strontium stannate–KSb₀.₅Nb₀.₅O₃ heterointerface grown on Ba₀.₅Sr₀.₅TiO₃(001) by an ML model of a dielectric-dependent hybrid + SOC (remark: this method failed a lab check) → CBM of KNb₀.₅Sb₀.₅O₃ relative to SrSnO₃ 0.29 eV
CdKTa2O6 (Fm-3m) by ML-r2SCAN → ΔHf -2.62 eV/atom